Surrogate-model predictions (not simulated directly)

With ML-r2SCAN, we obtain for the Hf2Au/Cd2SeTe(110) metal-semiconductor junction an interface energy per unit area of 0.30 J/m^2.
With ML-RPBE, we obtain for a (11-20)-oriented Nd2GaTe surface [R-3m] an energy of nitrogen adsorption with the revised Perdew–Burke–Ernzerhof (RPBE) functional of -1.16 eV.
Calculations on a (105)-oriented FeAg2 surface [I4/mmm] with ML-r2SCAN yield an electron work function of 4.28 eV.
Calculations on Ga migration by the vacancy mechanism in BaGaAs [P6/mmm] (path: the easiest) with ML-r2SCAN on a learned potential's paths yield an Em of 1.35 eV.
Calculations on ordered ScMg0.2Zn0.8 [Pmn21] with ML-r2SCAN yield a ΔEf of -0.30 eV per atom.
With ML-r2SCAN+D3, we obtain for amorphous Te-Se-Sb-Ge (28 at.% Se, 22 at.% Sb and 6 at.% Ge, balance Te) (remark: a learned potential made the glass) a predicted band gap excluding tail states of 1.06 eV.
With ML-r2SCAN, we obtain for Pt8Cd2Ge [C2/m] a predicted Eg of 0.00 eV.
With ML-r2SCAN+rVV10 with HSE06 band edges, we obtain for hexagonal MoTe2(0001)/monoclinic SrSiO3(11-1) a VBO (MoTe2 relative to SrSiO3) of 3.03 eV.